formula; symmetry; theory; predicted gap slope with log volume [eV]
LaBiS3 (lanthanum bismuth sulfide); #14; ML-r2SCAN+rVV10; 2.15
PbSrF4 (lead strontium fluoride); #141; ML-r²SCAN; -0.21